Surrogate-model predictions

Crystal & Space group & System & Functional & Remark & Result \\
\hline
2H-MoS2 & P63/mmc & F on S's site next to interstitial Cr & estimated hybrid DFT (HSE06) & - & association energy for EF at the VBM (> 0 is attractive) -0.24 eV \\
C & Fd-3m & interstitial Cu next to interstitial H & ML-predicted hybrid DFT (HSE06) & - & association energy for EF at midgap (> 0 is attractive) 1.73 eV \\
Ge & - & Ni in an interstitial position paired with a substitutional Te atom & estimated hybrid DFT (HSE06) & shallow levels aren't counted & charge-state transition level (+/2+) referenced to the VBM 0.68 eV \\
4H-SiC & - & vanadium-for-Si substitution paired with a vanadium-for-Si substitution & estimated hybrid DFT (HSE06) & - & association energy for vanadium_{Si}^× + vanadium_{Si}^× ⇌ (vanadium_{Si}–vanadium_{Si})^× (> 0 is attractive) 0.48 eV \\
α-Al2O3 & R-3c & Be on Al's site next to interstitial Mn & ML-hybrid DFT (HSE06) & - & association energy for Be_{Al}′ + Mn_{i}^× ⇌ (Be_{Al}–Mn_{i})′ (> 0 is attractive) 0.55 eV \\
zinc-blende ZnS & F-43m & Si-for-S substitution paired with an Ag-for-Zn substitution & estimated hybrid DFT (HSE06) & shallow levels aren't counted & charge-state transition level (3-/2-) referenced to the VBM 2.9 eV \\
HfZrO4 & Pc & Be in an interstitial position paired with a N-for-O substitution, modeled as an ordered alloy & ML-predicted hybrid DFT (HSE06) & shallow levels aren't counted & charge-state transition level (-/+) under the CBM 0.84 eV \\
CuAu-I ordered InGaAs2 & - & Zr-for-Ga substitution paired with a Sc-for-Ga substitution, modeled as an ordered alloy & ML-estimated hybrid DFT (HSE06) & - & association energy for neutral pair from neutral constituents (> 0 is attractive) 0.03 eV \\